Surrogate-model predictions

## CoAl (110) on Pb₂ZrTiO₆ (100) [perovskite (110)]
ML-predicted r2SCAN+rVV10 results
remark: this method failed a lab check: work of separation
ideal work of separation (W_sep): 1.79 J m⁻²

## Pm-3m ErMg(110) on I4/mmm In(110)
ML-predicted r2SCAN+rVV10 results
ideal work of separation (W_sep): 2 J m⁻²